ML-RPBE predicts that a (010)-oriented Ca₂₃CeO₄₈PoW₇ surface [P-1, No. 2] has a DFT-RPBE adsorption energy E_ads of C of 4.1 eV.